Estimates for ideal, clean interfaces

At the ML-r2SCAN+rVV10 level, a Fm-3m Co(111)/P6222 NbSi2(0001) stack shows a work of separation of 4.29 J/m².

At the ML-r2SCAN+rVV10 level, Pm-3m Ba3SnO(100) on Pbam Ru5Si3(110) shows a work of separation of 2.24 J/m².

According to ML-r2SCAN+rVV10, a Fm-3m Al(100)/Pm-3n V3Ge(110) stack has a work of separation of 4.25 J/m².

At the ML-r2SCAN+rVV10 level, a P6/mmm ScB2(11-20)/P6/mmm NbB2(11-20) stack shows a work of separation of 3.49 J/m².

At the ML-r2SCAN+rVV10 level, Pm-3m ThTe(110) on P21/m Bi2In4S9(001) (remark: this method failed a lab check: work of separation) shows a work of separation of 1.81 J/m².

According to ML-r2SCAN+rVV10, an I4/mmm VNi3(001)/P63/mmc Lu(0001) stack has a work of separation of 4.17 J/m².

At the ML-r2SCAN+rVV10 level, a P63/mmc Dy(0001)/Pm-3m Ba3SnO(110) stack shows a work of separation of 1 J/m².

According to ML-r2SCAN+rVV10, a P6/mmm TaB2(0001)/P-3m1 CaMg2N2(0001) stack (remark: this method failed a lab check: work of separation) has a work of separation of 1.89 J/m².

At the ML-r2SCAN+rVV10 level, P-3m1 SrZn2P2(0001) on Pnnm InS(010) shows a work of separation of 0.73 J/m².

According to ML-r2SCAN+rVV10, a Fm-3m PbTe(111)/Pnnm PtO2(010) stack has a work of separation of 1.16 J/m².

At the ML-r2SCAN+rVV10 level, a Fm-3m SrS(100)/I4/mmm PbF4(001) stack shows a work of separation of 1.05 J/m².

According to ML-r2SCAN+rVV10, a P63/mcm Y5Ge3(10-10)/I4/mcm TiSb2(101) stack has a work of separation of 2.54 J/m².